Surrogate-model predictions

Calculations on substitutional Ca on the Mg sublattice paired with Ga in place of one Mg atom in MgO (Fm-3m) with ML-predicted HSE06 yield a binding energy for all-neutral constituents of 0.08 eV.

Calculations on Al atom at an interstitial site in the +1 charge state in Ga2O3 (β-phase) with ML-estimated r2SCAN yield a migration barrier of 1.13 eV.

Calculations on the Ge_Ga substitutional defect paired with a single Ti atom replacing Ga at nearest-neighbour distance in wurtzite GaN with ML-predicted HSE06 yield a Fermi-level-dependent binding energy at the valence band's top of -0.44 eV.

Calculations on interstitial H in the -1 charge state in rutile GeO2 with estimated r2SCAN yield a migration energy of 0.73 eV.

Calculations on a complex of a B_C substitution and substitutional Ge on the C sublattice in 4H-SiC (P63mc) with estimated HSE06 (remark: shallow levels aren't counted) yield a transition level for 0/-1 relative to the VBM of 1.21 eV.

With estimated HSE06, we obtain for an interstitial Mn atom and the S-on-Si substitution side by side in diamond cubic Si (remark: shallow levels aren't counted) a ε(+1/0) above the valence band maximum of 1.03 eV.

With surrogate HSE06, we obtain for the Ga_B-Si_B complex in c-BN a complex binding energy for total charge 0 of 0.69 eV.

With ML-estimated HSE06, we obtain for a complex of Nb occupying one Ti site and the I-on-O substitution at nearest-neighbour separation in rutile TiO2 (remark: shallow levels aren't counted) a ε(+4/+2) referenced to the valence band edge of 0.62 eV.